Provenance: each value below was estimated by a machine-learned model emulating the named method, and none was calculated or measured. Some random noise has been added.

ML-r²SCAN puts the bulk-to-interface segregation energy for one gallium atom in place of a host Si atom located at the silicon(111)/CaAl2 boundary (remark: an idealized interface) at about -1.08 eV.
Property: binding energy (positive if they attract) (between neutral defects); system: a Nb_i-P_W pair in 2H-tungsten disulfide (#194); ML-HSE06 value: 2.7 eV.
Property: binding energy (positive if they attract) (between neutral defects); system: Re on Si's site next to Re on Si's site in diamond cubic Si (Fd-3m); ML-HSE06 value: 1.6 eV.
Applied to a nearest-neighbor B_Ge–La_Ge pair in zinc-blende SiGe (atomically ordered alloy), ML-HSE06 gives the binding energy (positive if they attract) (between neutral defects) as 1.21 eV.
ML-r2SCAN+rVV10 puts the film-substrate work of separation (including relaxation, with the impurity remaining on the surface where it is more stable) for tin(100) bonded to rhombohedral trifluoride-structured aluminum fluoride (11-20) with 5.8 atoms/nm² of chlorine in between (remark: this method failed a lab check: a work of adhesion's change between two substrates) at about 0.4 J m-2.
For Ba on Si's site next to interstitial Cu in diamond cubic Si (Fd-3m), the E_bind (positive means attraction) for neutral defects expected from ML-HSE06 is about 2.24 eV.
The ML-r²SCAN value of the impurity-modified work of separation for molybdenum(110) in contact with X1 oxyorthosilicate-structured lanthanum oxyorthosilicate (-101) across an interface containing 6.9 phosphorus atoms per square nanometre (remark: not checked against measurements) is 0.3 J m-2.
In this work, the relaxed work of separation (cost per unit area of detaching the film, with the impurity on the more favourable face) for a film of antimony(0001) on Ta-terminated ε-Fe2N-structured ditantalum nitride (0001) with a sheet density of 9.0e14 nitrogen atoms per cm² at the interface (remark: this method has passed no lab check, and failed one on pairs that react) at the ML-r2SCAN+rVV10 level is 0.45 J m-2.
For B on Al's site next to Fe on Al's site in α-Al2O3 (R-3c), the association energy for neutral defects (energy cost of separating the pair) expected from ML-HSE06 is 1.0 eV.
The ML-HSE06 E_bind (energy cost of separating the pair) for neutral defects for Cr on Si's site next to Fe on Si's site in diamond cubic Si (Fd-3m) is 1.6 eV.
